Surrogate-model predictions

| Crystal | Space group | System | Theory | Remark | Result |
|---|---|---|---|---|---|
| zircon-type ZrSiO4 | - | F on O's site next to Ni on Zr's site | surrogate HSE06 | shallow levels aren't counted | thermodynamic charge transition level (+1/0) from the valence band 1.02 eV |
| bulk hexagonal BN | - | Ga_B substitutional defect immediately neighbouring Mg at a site normally held by B | ML-predicted HSE06 | shallow levels aren't counted | ε(0/-1) − E_V 2.33 eV |
| zinc-blende GaAs | - | Cl on the As site next to Sn on the Ga site | ML-estimated HSE06 | shallow levels aren't counted | thermodynamic +2/+1 level above the valence band 0.31 eV |
| 4H-SiC | P63mc | nearest-neighbour configuration of the Co_i defect and the Au-on-C substitution | ML-estimated HSE06 | shallow levels aren't counted | +2/+1 level relative to the VBM 0.41 eV |
| 2H-WS2 | P63/mmc | Zn replacing a W atom next to a W vacancy | ML-HSE06 | shallow levels aren't counted | (-1/-2) level measured from the valence band maximum 0.79 eV |
| zinc blende Si0.5Ge0.5 | - | Br substituting for Si adjacent to interstitial vanadium, atomically ordered alloy | surrogate HSE06 hybrid DFT | shallow levels aren't counted | acceptor ionization energy (0/-) 1.05 eV |
| θ-Al2O3 | - | bromine atom occupying an oxygen site next to a Te_O substitution | estimated HSE06 | shallow levels aren't counted | ε(+3/+2) − E_V 1.1 eV |
| rutile TiO2 | P42/mnm | C_Ti-Sn_Ti pair | ML-estimated HSE06 | shallow levels aren't counted | +2/+1 ionization level above the VBM 0.39 eV |
| wurtzite GaN | - | nearest-neighbor pair of Ca at a Ga site and substitutional C on the Ga sublattice | surrogate HSE06 | shallow levels aren't counted | ε(+1/0) referenced to the valence band edge 0.83 eV |
| HfZrO4 | Pc | C at a site normally held by Zr paired with the Co interstitial at nearest-neighbour distance, an ordered alloy | ML-HSE06 | shallow levels aren't counted | transition level above valence band (-4/-5) 5.1 eV |
| silicon | - | complex of the Si vacancy and a single Ag atom replacing Si at nearest-neighbour separation | estimated HSE06 | shallow levels aren't counted | location of ε(0/-1) above the valence band edge 0.41 eV |
| sinoite (Si2N2O) | - | Ga on Si's site next to P on O's site | estimated HSE06 | shallow levels aren't counted | thermodynamic charge transition level (+4/+3) from the valence band 0.26 eV |
| monoclinic HfO2 | - | In on Hf's site next to Nb on Hf's site | estimated HSE06 | shallow levels aren't counted | thermodynamic 0/-1 level above the valence band 4.02 eV |
| rock-salt MgO | - | carbon atom occupying an oxygen site beside aluminum on the magnesium site | estimated HSE06 | shallow levels aren't counted | ε(0/-1) − E_V 3.83 eV |
| bixbyite In2O3 | - | N on O's site next to P on O's site | ML-HSE06 | shallow levels aren't counted | +2/0 level relative to the VBM 2.3 eV |
| beta-Ga2O3 | - | O_Ga-Ta_Ga complex | ML-estimated HSE06 | shallow levels aren't counted | energy of the +3/+2 transition above the valence band top 1.7 eV |